Estimated by a model fitted to DFT

We ran ML-predicted r2SCAN+rVV10 on P-62m Pt2Ge(10-11) on P4/mbm Nb3Si2(100) and found that its work per unit area to separate the interface into two free surfaces is 4.2 J/m².
We ran ML-predicted r2SCAN+rVV10 on Im-3m Li(110) on R-3m LaCuO2(11-20) (remark: this method failed a lab check: work of separation) and found that its work per unit area to separate the interface into two free surfaces is 0.99 J/m².
We ran ML-predicted r2SCAN+rVV10 on the PtSn₂(110) (Fm3̄m)/FeCo(110) (Pm3̄m) interface and found that its work per unit area to separate the interface into two free surfaces is 2.88 J/m².
We ran ML-predicted r2SCAN+rVV10 on the Zr₃Si(100) (P4₂/n)/MoN(101̄0) (P6₃mc) interface and found that its work per unit area to separate the interface into two free surfaces is 3.91 J/m².
When P63/mmc AgCoO2(10-10) on P63/mmc AgAlO2(10-10) is calculated with ML-predicted r2SCAN+rVV10, the work per unit area to separate the interface into two free surfaces is 2.7 J/m².
When P63mc InN(11-20) on R-3m CuCrO2(01-12) is calculated with ML-predicted r2SCAN+rVV10, the work per unit area to separate the interface into two free surfaces is 1.46 J/m².
We ran ML-predicted r2SCAN+rVV10 on Pm-3m CsHgF3(110) on Fm-3m KCl(100) and found that its work per unit area to separate the interface into two free surfaces is 0.32 J/m².
We ran ML-predicted r2SCAN+rVV10 on Au(001)/ScPO₄(100) (remark: this method failed a lab check: a work of adhesion's change between two substrates) and found that its reversible work per unit area to separate the interface into two free surfaces is 0.53 J/m².
We ran ML-predicted r2SCAN+rVV10 on the YP(100) (Fm3̄m)/SrMoO₄(001) (I4₁/a) interface (remark: this method failed a lab check: work of separation) and found that its work per unit area to separate the interface into two free surfaces is 1.08 J/m².
When the CdS(110) (F4̄3m)/CdSnP₂(110) (I4̄2d) interface is calculated with ML-predicted r2SCAN+rVV10, the work per unit area to separate the interface into two free surfaces is 1.3 J/m².
When the Ti₃O(0001) (P3̄1c)/WSi₂(110) (I4/mmm) interface is calculated with ML-predicted r2SCAN+rVV10, the work per unit area to separate the interface into two free surfaces is 4.88 J/m².
When the ZrH₂(101) (I4/mmm)/TeO₂(100) (P4₁2₁2) interface is calculated with ML-predicted r2SCAN+rVV10 (remark: this method failed a lab check: work of separation), the work per unit area to separate the interface into two free surfaces is 1.81 J/m².
When the VN(100) (Fm3̄m)/ZnAs(001) (Pbca) interface is calculated with ML-predicted r2SCAN+rVV10 (remark: this method failed a lab check: work of separation), the work per unit area to separate the interface into two free surfaces is 0.87 J/m².
When the YI₃(0001) (R3̄)/LiI(111) (Fm3̄m) interface is calculated with ML-predicted r2SCAN+rVV10, the work per unit area to separate the interface into two free surfaces is 0.23 J/m².
When the Ba₂In₂O₅(100) (Ima2)/BaZnF₄(010) (Cmc2₁) interface is calculated with ML-predicted r2SCAN+rVV10, the work per unit area to separate the interface into two free surfaces is 0.79 J/m².
When the LaPb₃(100) (Pm3̄m)/Y₂Si₂O₇(010) (C2/m) interface is calculated with ML-predicted r2SCAN+rVV10 (remark: this method failed a lab check: work of separation), the work per unit area to separate the interface into two free surfaces is 0.95 J/m².
When the BaF₂(111) (Fm3̄m)/MgAl₂Se₄(0001) (R3̄m) interface is calculated with ML-predicted r2SCAN+rVV10, the work per unit area to separate the interface into two free surfaces is 0.22 J/m².
When the VIr₃(111) (Pm3̄m)/La₁₀Si₈O₃(101̄0) (P6/mmm) interface is calculated with ML-predicted r2SCAN+rVV10, the work per unit area to separate the interface into two free surfaces is 3.39 J/m².
When the Ti₃B₄(001) (Immm)/NiS(101̄1) (R3m) interface is calculated with ML-predicted r2SCAN+rVV10, the work per unit area to separate the interface into two free surfaces is 3.39 J/m².
We ran ML-predicted r2SCAN+rVV10 on the V₃Sn(111) (Pm3̄n)/NaErS₂(0001) (R3̄m) interface (remark: this method failed a lab check: work of separation) and found that its work per unit area to separate the interface into two free surfaces is 1.24 J/m².
We ran ML-predicted r2SCAN+rVV10 on P63/mmc LaSeF(10-12) on P63/m Si3N4(10-10) and found that its work per unit area to separate the interface into two free surfaces is 1.68 J/m².
When the YSi₂(101̄0) (P6/mmm)/Zr(101̄0) (P6₃/mmc) interface is calculated with ML-predicted r2SCAN+rVV10, the work per unit area to separate the interface into two free surfaces is 3.28 J/m².
When Cd(0001)/Zr-ended SrZrO₃(010) is calculated with ML-predicted r2SCAN+rVV10 (remark: this method failed a lab check: a work of adhesion's change between two substrates), the reversible work per unit area to separate the interface into two free surfaces is 0.7 J/m².
When the TiTc(100) (Pm3̄m)/PdCu₃(110) (Pm3̄m) interface is calculated with ML-predicted r2SCAN+rVV10, the work per unit area to separate the interface into two free surfaces is 3.78 J/m².